Estimates for ideal, clean interfaces

According to surrogate r²SCAN+rVV10, a film of SrPd₅(101̄0) on GdSb(100) has a work of interfacial separation of 2.98 J/m².

According to surrogate r²SCAN+rVV10, a film of Ge₂As₂Te₅(0001) on Ga₂Te₅(100) has a work of interfacial separation of 0.24 J/m².